At the ML-r²SCAN+rVV10 level, the (3-2-12) surface plane of Er<sub>3</sub>Pt<sub>4</sub> (R-3) shows a surface energy of 1.61 J/m².
According to ML-RPBE, the (1 2 -1) surface plane of Ru<sub>5</sub>Si (P2<sub>1</sub>/c) has a surface energy of 2.02 J/m².
At the ML-r²SCAN level, the (0001) surface plane of AlAuMo (P3<sub>2</sub>12) shows a surface energy of 1.44 J/m².
At the ML-r²SCAN+rVV10 level, the (1 0 0) surface plane of AsCaPt (P2<sub>1</sub>3) shows a surface energy of 1.01 J/m².